Rough figures, taken from calculations and perturbed at random.

The approximate HSE06 (VASP, unrelaxed) functional places the change in n-type Schottky barrier height for the arsenic impurity occupying silicon site 4 in plane 4, surrounded by 4 Si, at an amorphous Ti0.50Si0.50 contact on silicon (sample 14) at -0.8 eV.
Q: What is the approximate r²SCAN (4−/7−) transition level above the valence band for a nearest-neighbor Ta_Hf–V_Zr pair in ordered Hf0.5Zr0.5O2 (No. 7, chemically ordered alloy) (remark: some electrons of Ta_Hf–v_Zr(-7) may be the host's own; Ta_Hf–v_Zr(-7) may not be converged; Ta_Hf–v_Zr can rearrange into a lower defect)? A: about 4.23 eV.
The approximate r2SCAN (VASP, relaxed) segregation energy with respect to a bulk site for C substituting for Si on the film side of the interface between Si and amorphous Ti0.50Si0.50 (sample 7, site 5, coordinated by 6 Ti and 2 Si) is -0.04 eV.
In this work, the binding energy of the complex (Ga_Zn⁺ + Li_Zn⁻ → (Ga_Zn-Li_Zn)⁰, energy cost of separating the pair) for a nearest-neighbor Ga_Zn–Li_Zn pair in InGaZnO4 (No. 10, chemically ordered alloy) at the approximate PBE0 level is about 0.42 eV.
The approximate HSE06 + spin-orbit coupling number for the segregation energy with respect to a bulk site of P for Si in the film (site 21, with 6 Ti, 1 Ge and 1 Si as neighbours) at a contact of amorphous Ti0.50(Si,Ge)0.50 on Si0.5Ge0.5, wide sample 3 is about -0.73 eV.
For reference, the approximate PBE0 (0/−) acceptor level above the valence band for a nearest-neighbor As_Si–V_Si pair in α-quartz SiO2 (remark: As_Si–v_Si(-1) has rearranged away from the named sites; the host may rearrange around As_Si–v_Si(-1)) is about 3.00 eV.
Modelling a nearest-neighbor S_N–S_N pair in AlN with approximate r²SCAN, one finds that the (2+/+) double donor level above the valence band is about 4.12 eV.
As for Al on Zr's site next to Sc on Zr's site in monoclinic ZrO2 (P21/c) (remark: the host may rearrange around Al_Zr–Sc_Zr(0)), the binding energy of the complex (neutral defects, energy cost of separating the pair) with approximate HSE comes out at 0.82 eV.
Going by approximate r²SCAN, the impurity energy at the interface relative to the Ge interior for interstitial Na at the Ge/Si(110) interface (0.8×10¹⁴/cm²) should be -0.05 eV.
Note that the approximate r²SCAN E_seg at the most stable site for Na in Ir at 700 K is -1.2 eV.
With exchange and correlation described by approximate r²SCAN, the (0/−) acceptor level above the valence band for a nearest-neighbor Ag_Zn–Li_Zn pair in ZnO is about 0.04 eV.
The (6+/4+) transition level above the valence band that approximate PBE0 assigns to a nearest-neighbor C_O–Si_Hf pair in o-HfO2 (No. 29) (remark: the host may rearrange around C_O–Si_Hf(+6); C_O–Si_Hf(+6) may not be converged) is about 2.70 eV.
The binding energy of the complex (neutral defects, energy cost of separating the pair) for P on Si's site next to P on Si's site in β-Si3N4 (P63/m), according to approximate HSE, is about 2.2 eV.
Entry for vacancy-mediated Si diffusion on the Ga sublattice in GaN (2- charge state): approximate r²SCAN max. ETS over solute jumps = 3.31 eV.
As for Sb_Ge or Sb_Si at the Si0.5Ge0.5/Si(110) interface (1.19×10¹⁴/cm²) (remark: the alloy is an ordered stand-in), the energy change on moving the impurity from the main interface site to a lattice site in the fifth silicon atomic layer with approximate r²SCAN comes out at about 0.04 eV.
In approximate HSE, the binding energy of the complex (neutral defects, energy cost of separating the pair) associated with Zn on Ga's site next to a vacancy of N in wurtzite GaN (P63mc) is 4.11 eV.
